Estimates, from a fitted model

# ML-estimated IP [eV]; ML-estimated band gap [eV]
K3Sb2I9: 5.93 2.00
Na6CBr3NO: 5.26 3.83
Zn1.78Sn0.22N2: 5.57 1.66
Al2Co2Ge5Se2S3: 5.64 0.99
BaLa2Ta2N6: 3.63 1.58
Al0.95Ga0.05Se: 5.82 2.37
SrPtO3: 5.99 1.76
BaZn2Cl6: 8.63 6.28
As2H11S2Cl2: 7.22 4.66
TbZn3P3: 4.95 0.75
GeH5CBr3N2: 6.48 2.98
SrCaZr2Al2N6: 4.17 2.73
Ar0.7Hg0.3: 7.37 3.86
InCl3: 8.96 5.10
CH6NTeCl3: 6.26 2.63
TeO4: 9.55 2.91
Nd2Ru2S7: 5.46 0.87
PtPSe3: 5.96 1.42
Ti0.15Sc0.85N: 4.14 0.99
OF4: 10.87 4.91
ErAl2In2P5: 5.55 1.79
Sr2MgNi2F14: 10.36 2.77
Yb2Te3: 4.94 0.86
Zn0.5Sn1.5C2: 4.91 1.46